# Estimates from a network trained on simulations for real and hypothetical materials (not simulated directly)

Crystal; Symmetry; Case; Theory; Remark; Result
CuBe4Si; R-3m, no. 166; -; ML-DFT (r2SCAN); -; resistivity ρ at 300 K 9.5 μΩ·cm
Sn; I41/amd, no. 141; dilute Ga impurity; ML-DFT (r2SCAN); -; impurity solution energy relative to its pure element 0.26 eV
In0.3125Ga0.6875As0.375Sb0.625–In0.875Al0.125As heterointerface, pseudomorphic on InAs(001); -; -; ML-HSE06 + spin-orbit coupling; this method failed a lab check; valence band offset (In0.3125Ga0.6875As0.375Sb0.625 relative to In0.875Al0.125As) 0.49 eV
a-SiO2/a-HfO2 interface with ThO_x interlayer; -; -; ML-DFT (r2SCAN); "a learned potential made the glass; this method failed a lab check; the HfO2 is largely crystalline"; ΔVT -0.413 V
amorphous TeSe (atomic ratio Te:Se = 84:16); -; -; ML-r2SCAN+D3; a learned potential made the glass; predicted Eg (without band tails) 0.85 eV
CuAu(101) on Ca-ended CaZrO3(010) (orthorhombic perovskite structure); -; -; ML-r2SCAN+rVV10 with HSE06 band edges; -; n-SBH 2.45 eV
orthorhombic Sr2Ta2O7(010)/tetragonal SnF4(001) stack; -; -; ML-r2SCAN+rVV10; this method failed a lab check; separation work 0.30 J m⁻²
TiPt6Sn; R-3m; (0001) surface; ML-DFT (r2SCAN); -; r2SCAN-calculated sulfur adsorption energy ΔE_S -1.37 eV
Zr3AlSnSb3; R3m; -; ML-DFT (r2SCAN); -; bare plasma frequency ωpl 2.88 eV
BaLa2ZnO5; I4/mcm, no. 140; point defect Eu_La, in the growth that favours it most; ML-r2SCAN with HSE06 band edges; further charges may be stable; ΔHf (EF = E_VBM + Eg/2) 0.13 eV
Cs7Na3YAl3H22; Pm; -; ML-DFT (r2SCAN); -; effective mass (holes) 3.6 m_0
Ti4FeSi; P4/mcc, no. 124; (001) facet; ML-DFT (r2SCAN); -; work function Φ 4.31 eV